Machine-learning estimates, not calculations

crystal; method; remark; W_sep [J m⁻²]
SrGa₄O₇(001) deposited on Ag₂O(110); surrogate r2SCAN+rVV10; -; 1.04
LaS(100) deposited on SrNb₄O₆(001); surrogate r2SCAN+rVV10; -; 2.08
Pt₂B(0001) deposited on GdAlO₃(100); surrogate r2SCAN+rVV10; this method failed a lab check: work of separation; 1.89
LaH₂(110) deposited on HfIr₃(100); surrogate r2SCAN+rVV10; -; 2.55
P-62m TaN(11-20) on R-3c GaF3(11-20); surrogate r2SCAN+rVV10; this method failed a lab check: work of separation; 1.17
CuAu(101) on ZnF2(100) (rutile structure); surrogate r2SCAN+rVV10; this method has passed no lab check, and failed one on pairs that react; 0.43
F-43m BAs(100) on Fm-3m CdO(100); surrogate r2SCAN+rVV10; -; 2.64
In(101) on NbB(111) (CrB structure); surrogate r2SCAN+rVV10; this method has passed no lab check, and failed one on pairs that react; 2.33
NdCd(110) deposited on TiGa₃(112); surrogate r2SCAN+rVV10; -; 2.25
R3m InSe(0001) on Ibam Ba2ZnBi2(110); surrogate r2SCAN+rVV10; -; 0.37
Ti₂InN(0001) deposited on NaHoS₂(101̄4); surrogate r2SCAN+rVV10; this method failed a lab check: work of separation; 1.88
LaRh(001) deposited on Cu₂GeTe₃(121); surrogate r2SCAN+rVV10; -; 2.25
BaAg₅(0001) deposited on Sr₃SiO(010); surrogate r2SCAN+rVV10; this method failed a lab check: work of separation; 1.03
I41md NbP(001) on Pm-3n Mo3Ga(100); surrogate r2SCAN+rVV10; -; 4.92
NbPd₃(101) deposited on MgAu(111); surrogate r2SCAN+rVV10; -; 3.13
Tm(0001) deposited on ScPt₃(100); surrogate r2SCAN+rVV10; -; 4.94
Ti₅Si₄(001) deposited on Co₂AlSi₂(112̄0); surrogate r2SCAN+rVV10; -; 3.37
Al(111) deposited on ThCl₄(100); surrogate r2SCAN+rVV10; this method failed a lab check: work of separation; 0.16
I4/mcm Zr2Ni(101) on Pbam Ru5Si3(010); surrogate r2SCAN+rVV10; -; 4.59
Ir₃Si(110) deposited on K₂PtS₂(011); surrogate r2SCAN+rVV10; this method failed a lab check: work of separation; 1.48
fcc Co(111) deposited on LaSeF(101̄0); surrogate r2SCAN+rVV10; this method failed a lab check: work of separation; 0.47
Au(111) deposited on RbI(110); surrogate r2SCAN+rVV10; this method failed a lab check: work of separation; 0.45
TiNb₃O₆(101̄1) deposited on SmSI(0001); surrogate r2SCAN+rVV10; -; 0.37
Pnma Ru2Si(010) on P63/mmc Ti(0001); surrogate r2SCAN+rVV10; -; 5.38